# Machine-learning estimates for materials that may not exist

ML-r²SCAN+rVV10 predicts that Rb2Se (C2/c) has a highest phonon frequency ω_max of 141 1/cm.